The material of interest, Al1 Ba2 Ga1 Te5, has an ML-estimated band gap of 1.88 electron volts.
The material of interest, Co2 H2 Hg4 Se11 Si2, has an ML-estimated formation enthalpy of -0.35 eV/atom.
The material of interest, O6 S1 Si2, has an ML-estimated incompressibility of 26.2 GPa.
The material of interest, Na1 O5 P2 (No. 59), has an ML-estimated electronic permittivity of 2.4.